Estimates for ideal, clean interfaces

compound, method, remark, work of separation W_sep [J/m^2]
orthorhombic Fe3Al2Si4 (010) on rhombohedral SrNiF6 (10-10), ML-estimated r²SCAN+rVV10, this method failed a lab check: work of separation, 3.32
cubic Ba2MgWO6 (100) on orthorhombic LaGaO3 (001), ML-estimated r²SCAN+rVV10, -, 1.54
Fm-3m ThP(100) on P4/mbm YB4(100), ML-estimated r²SCAN+rVV10, -, 1.8
hexagonal MnAs (10-10) on cubic GaAs (100), ML-estimated r²SCAN+rVV10, this method failed a lab check: work of separation, 1.51
monoclinic TiO (20-1) on cubic PbTe (100), ML-estimated r²SCAN+rVV10, this method failed a lab check: work of separation, 1.18
orthorhombic ZrSi (010) on defect chalcopyrite ZnAl2Se4 (100), ML-estimated r²SCAN+rVV10, this method failed a lab check: work of separation, 0.63
rock-salt InTe (100) on hexagonal Mg (10-10), ML-estimated r²SCAN+rVV10, -, 1.04
cubic Laves phase PrPt2 (110) on hexagonal Zr5Si3 (10-10), ML-estimated r²SCAN+rVV10, -, 4.06
CsCl-type TbZn (110) on cubic GaAs (110), ML-estimated r²SCAN+rVV10, this method failed a lab check: work of separation, 1.84
P63/mmc PtSb(10-10) on P63/mmc Tm(0001), ML-estimated r²SCAN+rVV10, -, 3.04
Fd-3m TiW(111) [bcc (111)] on P-3m1 Sc2C(0001), ML-estimated r²SCAN+rVV10, -, 3.03
orthorhombic Nb2C (100) on rhombohedral GaF3 (01-12), ML-estimated r²SCAN+rVV10, this method failed a lab check: work of separation, 2.13
orthorhombic Ti9Se2 (010) on rhombohedral NaErS2 (10-11), ML-estimated r²SCAN+rVV10, this method failed a lab check: work of separation, 1.49
cubic VH2 (111) on hexagonal Si3N4 (10-10), ML-estimated r²SCAN+rVV10, this method failed a lab check: work of separation, 2.17
Pm-3m Ti3AlC(100) on Fm-3m GeTe(100), ML-estimated r²SCAN+rVV10, this method failed a lab check: work of separation, 2.54
tetragonal Rb2CaH4 (001) on cubic InSb (110), ML-estimated r²SCAN+rVV10, -, 0.2
orthorhombic Zr2Se (110) on tetragonal Hf3Ge2 (100), ML-estimated r²SCAN+rVV10, -, 3.46
rhombohedral NiS (10-11) on cubic ScAl3 (100), ML-estimated r²SCAN+rVV10, -, 2.43
cubic MgAg (111) on marcasite-type NiSb2 (110), ML-estimated r²SCAN+rVV10, -, 2.03
TiO2 (101) [I41/amd] on rosiaite-type PbSb2O6 (10-11), ML-estimated r²SCAN+rVV10, -, 1.12
hexagonal Zr5Si3 (10-10) on orthorhombic Ge2ON2 (100), ML-estimated r²SCAN+rVV10, this method failed a lab check: work of separation, 4.1
cubic LuMg (110) on α-Ti3SiC2 (10-12), ML-estimated r²SCAN+rVV10, -, 3.06
Im-3m Mo(110) on I4/mmm BaO2(001), ML-estimated r²SCAN+rVV10, this method failed a lab check: work of separation, 4.64
cubic Laves phase HfMo2 (100) on cubic HoTl (100), ML-estimated r²SCAN+rVV10, -, 4